N vacancy in Ba4Sr6P5N15 (P-31c) was studied in ML-DD-RSH-CAM (remark: further charges may be stable), where its (0/-1) CTL above the VBM equals 3.2 eV.